2L-NaAuI4 / ML-r2SCAN+rVV10 (remark: this method failed a lab check) / reversible work of separation per unit interface area 0.240 J/m^2
bilayer Ti2SbTe2 / ML-r2SCAN+rVV10 (remark: this method failed a lab check) / reversible work of separation per unit interface area 0.382 J/m^2
2L-Al2Si4O11 / ML-r2SCAN+rVV10 (remark: this method failed a lab check) / reversible work of separation per unit interface area 0.239 J/m^2
2L-CdF(OH) / ML-r2SCAN+rVV10 (remark: this method failed a lab check) / reversible work of separation per unit interface area 0.547 J/m^2
2L-Ta2PtS6 / ML-r2SCAN+rVV10 (remark: this method failed a lab check) / reversible work of separation per unit interface area 0.342 J/m^2
bilayer CaB2N2H10 / ML-r2SCAN+rVV10 (remark: this method failed a lab check) / reversible work of separation per unit interface area 0.277 J/m^2
2L-InSiTe3 / ML-r2SCAN+rVV10 (remark: this method failed a lab check) / reversible work of separation per unit interface area 0.260 J/m^2
2L-Mg2Tl2Se5 / ML-r2SCAN+rVV10 (remark: this method failed a lab check) / reversible work of separation per unit interface area 0.284 J/m^2